Y5Co3Si9 (I-4m2)
functional: ML-r2SCAN
interband part of Im ε(ω) at a photon energy of 3 eV: 14.7

Mg5Ni4Sc9 (P4/mmm)
functional: ML-r2SCAN
interband part of Im ε(ω) at a photon energy of 3 eV: 10.1

Y5Ni5Sn6Pd3Pt5 (Cmmm)
functional: ML-r2SCAN
interband part of Im ε(ω) at a photon energy of 3 eV: 10.6

ordered Ba0.5Sr2.5Au2 (C2/m)
functional: ML-r2SCAN
interband part of Im ε(ω) at a photon energy of 3 eV: 2.31

Ag3AlMg4 (Im-3m)
functional: ML-r2SCAN
interband part of Im ε(ω) at a photon energy of 3 eV: 4.93

AlAs2C3Hf (P4/nmm)
functional: ML-r2SCAN
interband part of Im ε(ω) at a photon energy of 3 eV: 9.1

NiRh2Si2 (P4/mbm)
functional: ML-r2SCAN
interband part of Im ε(ω) at a photon energy of 3 eV: 11.7

Mg23TeY6 (Fm-3m)
functional: ML-r2SCAN
interband part of Im ε(ω) at a photon energy of 3 eV: 9.3

Al3IrTi (Pm-3m)
functional: ML-r2SCAN
interband part of Im ε(ω) at a photon energy of 3 eV: 11.0

Ga5Sn4 (I4/mmm)
functional: ML-r2SCAN
interband part of Im ε(ω) at a photon energy of 3 eV: 6.24

Mg4Al7Sn (P-1)
functional: ML-r2SCAN
interband part of Im ε(ω) at a photon energy of 3 eV: 7.67

AuLaNiRhSb (I4/m)
functional: ML-r2SCAN
interband part of Im ε(ω) at a photon energy of 3 eV: 10.8

Ag4Cd8Y (I4/mmm)
functional: ML-r2SCAN
interband part of Im ε(ω) at a photon energy of 3 eV: 10.7

Al3Ga7Mg2TiV14 (P63/mmc)
functional: ML-r2SCAN
interband part of Im ε(ω) at a photon energy of 3 eV: 17.3

Ti2CoGa (P4/mmm)
functional: ML-r2SCAN
interband part of Im ε(ω) at a photon energy of 3 eV: 20.3

NiPuSb2 (Pmmm)
functional: ML-r2SCAN
interband part of Im ε(ω) at a photon energy of 3 eV: 11.3

CdRu3W3 (Pm)
functional: ML-r2SCAN
interband part of Im ε(ω) at a photon energy of 3 eV: 28.5

TiNiIn (P-62m)
functional: ML-r2SCAN
interband part of Im ε(ω) at a photon energy of 3 eV: 17.4

Cu4La2Sn4W (P4)
functional: ML-r2SCAN
interband part of Im ε(ω) at a photon energy of 3 eV: 14.1

BaPdRhSn2 (I-4m2)
functional: ML-r2SCAN
interband part of Im ε(ω) at a photon energy of 3 eV: 7.9

Ni2RuV (I-4m2)
functional: ML-r2SCAN
interband part of Im ε(ω) at a photon energy of 3 eV: 26.1

Al2Ca3Ni7 (R-3m)
functional: ML-r2SCAN
interband part of Im ε(ω) at a photon energy of 3 eV: 9.2

As3In (C222)
functional: ML-r2SCAN+rVV10
interband part of Im ε(ω) at a photon energy of 3 eV: 18.1

Ag2AlAu2Rh5 (P21/m)
functional: ML-r2SCAN
interband part of Im ε(ω) at a photon energy of 3 eV: 11.6